Machine-learning estimates, not calculations

Task: estimate the ML-r2SCAN+rVV10 result for the β-silicon nitride-structured Si₃N₄ (101̄0)–Ni (001) interface (remark: this method failed its lab check).
Answer: W_sep 3 J/m^2

Q: What does ML-r2SCAN+rVV10 give for an Im3̄m W (100)/R3̄m Ti₈C₅ (011̄2) junction?
A: The W_sep is 6.3 J/m^2.

Task: estimate the ML-r2SCAN+rVV10 result for a Fm3̄m ZrB₁₂ (110)/P4/mmm TlAlF₄ (001) junction (remark: this method failed a lab check: work of separation).
Answer: W_sep 0.6 J/m^2

Q: What does ML-r2SCAN+rVV10 give for a P6₃/mmc PdTe (101̄1)/P3̄m1 La₂O₂S (0001) junction (remark: this method failed a lab check: work of separation)?
A: The W_sep is 0.7 J/m^2.

Q: What does ML-r2SCAN+rVV10 give for a P4/mbm Ta₃B₂ (110)/Pnma PtSi (101) junction?
A: The W_sep is 4.3 J/m^2.

Task: estimate the ML-r2SCAN+rVV10 result for the SnO₂ (101)–Al₃Sc (111) interface (remark: this method failed a lab check: a work of adhesion's change between two substrates).
Answer: W_sep 3.7 J/m^2

Task: estimate the ML-r2SCAN+rVV10 result for a P6₃/m Ti₃Se₄ (101̄0)/Fm3̄m RbI (110) junction (remark: this method failed a lab check: work of separation).
Answer: W_sep 0.4 J/m^2

Q: What does ML-r2SCAN+rVV10 give for a Cmcm ZrSi₂ (001)/R3̄m PdCoO₂ (0001) junction?
A: The W_sep is 5.1 J/m^2.

Task: estimate the ML-r2SCAN+rVV10 result for Pm-3m BaNbO3(100) on I4/mmm Ba2ZrO4(001) (remark: this method failed a lab check: work of separation).
Answer: W_sep 3 J/m^2

Task: estimate the ML-r2SCAN+rVV10 result for an I4̄2d MgGeAs₂ (110)/P6₃/m Si₃N₄ (112̄0) junction.
Answer: W_sep 1.8 J/m^2

Task: estimate the ML-r2SCAN+rVV10 result for a P4₂/mnm RuO₂ (100)/Immm V₃B₄ (110) junction.
Answer: W_sep 3.6 J/m^2

Task: estimate the ML-r2SCAN+rVV10 result for a P6₃/mmc RhTe (101̄0)/Fm3̄m Pt (110) junction.
Answer: W_sep 2.5 J/m^2

Task: estimate the ML-r2SCAN+rVV10 result for a P6₃/mmc Pt₂B (0001)/P3̄m1 Ti₂O (0001) junction.
Answer: W_sep 6 J/m^2

Q: What does ML-r2SCAN+rVV10 give for a Pnma CaSnO₃ (100)/P2₁3 ZrOS (110) junction?
A: The W_sep is 1.9 J/m^2.

Q: What does ML-r2SCAN+rVV10 give for a Fm3̄m Ir (100)/Fd3̄m PrPt₂ (110) junction?
A: The W_sep is 4.4 J/m^2.

Task: estimate the ML-r2SCAN+rVV10 result for a Cmcm Pd₃Te₂ (010)/Pm3̄m Ni₃Ge (100) junction.
Answer: W_sep 3.2 J/m^2